Surrogate-model predictions

| formula | space group | case | functional | remark | result |
|---|---|---|---|---|---|
| o-HfO2 | Pca21 | defect pair of a K interstitial defect and Si substituting for O | ML-HSE | shallow levels aren't counted | (-/3-) charge transition level above the VBM 5.82 eV |
| cubic ordered Si0.5Ge0.5 | F-43m | Re interstitial migration, ordered zinc-blende, +1 charge state | surrogate r²SCAN | - | migration barrier 1.3 eV |
| β-Ga2O3 | C2/m | Li on Ga's site next to interstitial C | surrogate HSE | - | binding energy of the complex for Li_Ga^{-} + C_i^{2+} -> (Li_Ga–C_i)^{+} (positive = bound) 2.65 eV |
| hexagonal Se2W | P63/mmc | Hf interstitial migration, bulk 2H, +4 charge state | estimated HSE | - | migration barrier 1.58 eV |
| wurtzite ZnO | P63mc | N on O's site next to Zr on Zn's site | ML-HSE | - | binding energy of the complex for N_O^{-} + Zr_Zn^{2+} -> (N_O–Zr_Zn)^{+} (positive = bound) 1.47 eV |
| α-Al2O3 | R-3c | defect pair of a H interstitial defect and Li substituting for Al | ML-estimated HSE | - | binding energy of the complex for Li_Al^{0} + H_i^{+} -> (Li_Al–H_i)^{+} (positive = bound) 1.12 eV |
| α-quartz SiO2 | P3221 | Be on Si's site next to interstitial Cu | estimated HSE | - | binding energy of the complex for neutral pair from neutral constituents (positive = bound) 7.4 eV |
| alpha-OSn | - | defect pair of a Li interstitial defect and Mg substituting for Sn | ML-HSE | - | binding energy of the complex for neutral pair from neutral constituents (positive = bound) 0.41 eV |